Neural-network predictions for real and hypothetical materials

Within ML-DFT-r2SCAN, La2RhRu4Ga4 in Fmmm is found to have an intensity reflection coefficient at 650 nm of 55.7 %.
Within ML-DFT-r2SCAN, TaCrPdRh in Pmmm, #47 is found to have an intensity reflection coefficient at 650 nm of 59.5 %.